Surrogate-model predictions

## SiC [P63mc], Li on C moving with a neighbouring V_C with charge +1, 4H
ML-predicted HSE06 results
diffusion barrier: 4.06 eV

## CdTe [F-43m], interstitial Sc diffusion, zinc-blende, charge +1
ML-predicted r2SCAN results
long-range migration barrier: 0.78 eV

## C [Fd-3m], vacancy-mediated Cd_C (V_C partner) carrying total charge -1, diamond-cubic
ML-HSE06 results
kinetic barrier to long-range diffusion: 9.27 eV

## Y2O3 [Ia-3], interstitial Hf diffusion, bixbyite, charge +2
ML-estimated HSE06 results
migration barrier: 2.23 eV

## wurtzite AlN, -1 state of the P_N-V_N pair
ML-HSE06 results
migration barrier: 4.85 eV

## wurtzite zinc monoxide [P63mc], diffusion of interstitial vanadium, charge state 0
ML-predicted HSE06 results
migration barrier: 1.09 eV

## ZrO2 [P21/c], interstitial Te atom carrying total charge +2, monoclinic
ML-predicted r2SCAN results
migration barrier: 2.48 eV

## Si3N4 [P63/m], Sb in interstitial configuration [+1], β-phase
ML-r2SCAN results
migration barrier: 0.09 eV

## θ-Al2O3, vacancy-mediated Se_O (V_O partner) in the 0 charge state
ML-estimated r2SCAN results
activation energy for migration: 4.16 eV

## β-Ga2O3, C_i^-2
ML-predicted HSE06 results
activation energy for migration: 1.52 eV

## LaAlO3 [R-3c], Mn migration by the interstitial mechanism, rhombohedral, charge 0
ML-estimated HSE06 results
rate-limiting migration barrier: 1.46 eV

## MgO [Fm-3m], +3 state of diffusing Fe interstitials, rock-salt
ML-estimated r2SCAN results
kinetic barrier to long-range diffusion: 0.89 eV

## ZnS [F-43m], Si migration by the interstitial mechanism, zinc-blende, charge +2
surrogate r2SCAN results
activation energy for migration: 1.11 eV

## LiTaO3 [R3c], Pd migration by the interstitial mechanism, rhombohedral, charge +2
surrogate r2SCAN results
kinetic barrier to long-range diffusion: 1.68 eV

## YF3 [Pnma], migration of interstitial tellurium, orthorhombic, charge +2
ML-predicted HSE06 results
activation energy for migration: 1.3 eV

## HfSiO4 [I41/amd], C_O with a neighbouring V_O with charge +2, zircon-type
ML-predicted r2SCAN results
migration barrier: 2.27 eV

## In2O3, N_i carrying total charge +5, bixbyite
estimated r2SCAN results
rate-limiting migration barrier: 1.55 eV

## SnO2 [P42/mnm], interstitial vanadium diffusion, rutile, net charge +5
surrogate r2SCAN results
migration barrier: 0.65 eV

## zinc-blende ZnSe, diffusing Pd interstitials [0]
ML-predicted HSE06 results
migration barrier: 0.46 eV

## InGaAs2 [P-4m2], +3 state of As-site F with an adjacent As vacancy, ordered zinc-blende
ML-predicted r2SCAN results
activation energy for migration: 2.21 eV

## GaAs, vacancy-assisted I on As sites (with V_As) carrying total charge +3, zinc-blende
surrogate HSE06 results
kinetic barrier to long-range diffusion: 2.63 eV

## Sc2O3 [Ia-3], diffusing Br interstitials with charge -1, bixbyite
ML-estimated r2SCAN results
long-range migration barrier: 1.69 eV

## SrTiO3, interstitial Ta atom, q = +2, tetragonal
surrogate r2SCAN results
energy barrier for diffusion (excluding formation): 2.16 eV

## ZnTe [F-43m], interstitial Sn diffusion, zinc-blende, charge 0
ML-predicted r2SCAN results
rate-limiting migration barrier: 0.67 eV

## SiO2, Cu_int with charge -1, α-quartz
estimated r2SCAN results
migration enthalpy: 0.21 eV

## GeO2, -3 state of diffusing N interstitials, α-quartz
estimated HSE06 results
migration energy: 1.68 eV

## Si2N2O [Cmc21], C migration by the vacancy mechanism, orthorhombic, on N's site, paired with a vacancy of N, charge 0
ML-predicted r2SCAN results
hopping barrier for long-range diffusion: 4.46 eV

## InGaZnO4 [P2/m], B atom at an interstitial site [+1], ordered crystalline
surrogate HSE06 results
migration enthalpy: 1.31 eV

## GaP, Au_int(-1), zinc-blende
surrogate r2SCAN results
activation energy for migration: 0.64 eV

## AlAs [F-43m], Ga_Al-V_Al pair in charge state -3, zinc-blende
ML-estimated r2SCAN results
activation energy for migration: 1.92 eV

## Ge [Fd-3m], Ni_Ge bound to a nearest-neighbour Ge vacancy in the +1 charge state, diamond-cubic
estimated r2SCAN results
migration barrier: 0.81 eV

## bulk 2H-WS2, Zr_i in the +4 charge state
ML-r2SCAN results
diffusion barrier: 1.58 eV